Output of a DFT surrogate for possibly hypothetical materials (not first-principles results):

ML-r2SCAN+rVV10 with HSE06 band edges predicts that Ru5Si3 (100) deposited on InBr (010), lattice match 2 (remark: this method failed a lab check) has an n-SBH of 0.6 eV.

ML-r2SCAN+rVV10 predicts that a Tl3In2O5(OH)5(010) slab (Pnma, no. 62) has a surface formation energy of 0.9 J/m2.

ML-r2SCAN+U and HSE06 gives Al19Cr2BO33 (Cc, no. 9) an ion-clamped dielectric constant of 3.0.

ML-r2SCAN on a learned potential's paths predicts that Pb migration by the vacancy mechanism in SnTePdPbO6 (Cmm2) (charge: 2, path: the easiest) has an E_m of 2.6 eV.

ML-HSE06 on a learned potential's paths predicts that arsenic diffusing interstitially in Cu2BAs (C2/c, no. 15) (path: the easiest) has an E_m of 0.5 eV.

ML-r2SCAN+rVV10 with HSE06 band edges gives Fm-3m YH2(111) on Pm-3m SrTiO3(100) (remark: this method failed a lab check) an n-SBH of 0.1 eV.

ML-r2SCAN+rVV10 gives amorphous Sn75Ge13W12 oxide (remark: a learned potential made the glass) a Young's modulus of 105 GPa.

ML-r2SCAN meta-GGA predicts that the Cr impurity in Ta at T = 500 K has a free energy change per solute atom on segregation from the bulk to grain boundaries of -0.6 eV.

ML-r2SCAN meta-GGA predicts that CaCu2BPd9 (P6_222, no. 180) has a shear elastic modulus of 44 GPa.

ML-HSE06 hybrid DFT gives a native arsenic interstitial (As_i) in V2SbTe4As (P-3, no. 147) (remark: further charges may be stable) a (+1/0) CTL above the VBM of 0.5 eV.

ML-r2SCAN+rVV10 with HSE06 band edges gives SrTa4O11 (11-20) covered by MgF2 (100) a valence-band offset (MgF2 minus SrTa4O11) of -2.9 eV.

ML-r2SCAN meta-GGA predicts that a CaYZn10(112) slab (Pmmm, no. 47) has a surface formation energy of 1.2 J/m2.